| Formula | Symmetry | Case | Functional | Remark | Result |
|---|---|---|---|---|---|
| AgMg(110)–rutile-type MgF₂(110) interface | - | - | ML-r²SCAN+rVV10 with HSE06 band edges | - | n-type barrier height 2.1 eV |
| Hf₂S(0001)/Ir(110) interface | - | - | ML-r²SCAN+rVV10 | this method failed a lab check | work of separation (WoS) 6.2 J m-2 |
| P21/m ZrS3(001) on Pmc21 AlGaN2(110) [wurtzite (10-10)] | - | - | ML-r²SCAN+rVV10 with HSE06 band edges | - | VBM of the film relative to the substrate -0.4 eV |
| Mn₂(O₂)S₂ | C2/m | (201) face | ML-DFT (r2SCAN) | - | ionization energy 6.2 eV |